formula, symmetry, case, method, remark, result
(SiO2)0.82(CaO)0.13(HfO2)0.05 glass, -, -, ML-r2SCAN, a learned potential made the glass, zero-frequency dielectric constant 5.4
manganese oxide Mn5O4, "I4/m, tetragonal", (1 1 0) surface plane, ML-RPBE, -, nitrogen adsorption energy calculated with the RPBE functional 0.5 eV
UTl2Zn3CdAg2S8, P-4, -, ML-HSE06, -, predicted energy gap 2.0 eV
La6Y8Cu4NiSn2, "P21, monoclinic", -, ML-r2SCAN, -, direction-averaged coefficient of linear thermal expansion (CLTE) at 300 K 11 10⁻⁶/K
HfSi–AlN(10-10) interface, -, -, ML-r2SCAN, -, interface energy 2.3 J m⁻²
bilayer GeBi, -, -, ML-r²SCAN+rVV10, this method failed a lab check, W_sep 0.36 J m⁻²
Ag-Al-Sn compound Ag8Al2Sn, "C2/m, monoclinic", -, ML-r2SCAN, -, plasma energy 6.6 eV
CaLaY2Fe10Au6, "P-3m1, trigonal", -, ML-r2SCAN, -, plasma energy 3.0 eV